compound  space group  functional  predicted band gap [eV]
Pd-Zn-Al compound Pd4ZnAl  P4/mmm  ML-r²SCAN  0.00
CdGaAsO  P-3m1  ML-r2SCAN+rVV10  0.00